Ga2Ti2O7 (space group No. 2) by ML-r2SCAN, quasi-harmonic to first order -> α_V/3 at room temperature (r2SCAN) 6.3 ppm/°C
K2In2S4(S2) (space group No. 38) by ML-r2SCAN, quasi-harmonic to first order -> α_V/3 at room temperature (r2SCAN) 26.0 ppm/°C
YBe3B13WN18 (space group P-4) by ML-r2SCAN, quasi-harmonic to first order -> α_V/3 at room temperature (r2SCAN) 3.2 ppm/°C
La2Ti5Zn4Ga9Rh (space group No. 115) by ML-r2SCAN meta-GGA -> α_V/3 at room temperature 12.1 ppm/°C